| Formula | Symmetry | Method | Specific surface energy [J/m^2] |
|---|---|---|---|
| Rb2Hf2Nb5O10 (103) | I4/mmm | ML-r2SCAN meta-GGA | 1.2 |
| Ir7Si (111) | Fm-3m | ML-r2SCAN meta-GGA | 2.2 |
| Sn2TeS (001) | Pm | ML-r2SCAN+rVV10 | 0.3 |
| Ca2Bi2Te2O2S (0001) | P-3m1 | ML-r2SCAN+rVV10 | 0.3 |